Surrogate-model predictions

## diamond cubic elemental silicon, C–Fe complex (C_i–Fe_i)
ML-predicted DFT-HSE06 results
binding energy Eb (isolated defects minus complex) for neutral defects: 1.5 eV

## beta-Ga2O3 (space group C2/m), Si on O's site next to Sn on Ga's site
ML-estimated DFT-HSE06 results
remark: shallow levels aren't counted
(5+/3+) charge transition level above the VBM: 1.93 eV

## α-aluminum(III) oxide, Hf–N complex (Hf_Al–N_i)
estimated DFT-HSE06 results
remark: shallow levels aren't counted
(3+/2+) charge transition level above the VBM: 0.89 eV

## HfSiO4 (space group I41/amd), Cu on Hf's site next to interstitial vanadium (V, which isn't a vacancy)
ML-DFT-HSE06 results
remark: shallow levels aren't counted
(2+/1+) charge transition level above the VBM: 1.04 eV

## zincblende aluminium arsenide, Ca hopping between interstitial positions, q = +2
ML-estimated DFT-HSE06 results
migration barrier: 1.58 eV

## 4H-carborundum, As–F complex (As_C–F_i)
surrogate DFT-HSE06 results
binding energy Eb (isolated defects minus complex) for As_C• + F_i′ → (As_C-F_i)×: 0.64 eV

## alpha-quartz silicon(IV) oxide, Mg–Na complex (Mg_Si–Na_i)
surrogate DFT-HSE06 results
binding energy Eb (isolated defects minus complex) for neutral defects: 6.93 eV

## hafnium(IV) oxide (space group Pca21), Cd–N complex (Cd_Hf–N_O)
ML-predicted DFT-HSE06 results
remark: shallow levels aren't counted
(1-/2-) charge transition level above the VBM: 2.46 eV

## indium gallium zinc oxide (space group P2/m), Mn–vacancy complex (Mn_In–V_Ga), an ordered alloy
ML-estimated DFT-HSE06 results
binding energy Eb (isolated defects minus complex) for Mn_In• + V_Ga× → (Mn_In-V_Ga)•: 0.32 eV

## YF3 (space group Pnma), B migration by the interstitial mechanism, orthorhombic, charge +1
ML-predicted DFT-HSE06 results
migration barrier: 1.02 eV

## rutile tin(IV) oxide (space group P42/mnm), Cd–F complex (Cd_Sn–F_i)
estimated DFT-HSE06 results
binding energy Eb (isolated defects minus complex) for Cd_Sn′ + F_i× → (Cd_Sn-F_i)′: 0.82 eV

## BN (space group F-43m), As on N's site next to C on N's site
ML-predicted DFT-HSE06 results
binding energy Eb (isolated defects minus complex) for As_N• + C_N• → (As_N-C_N)••: 1.4 eV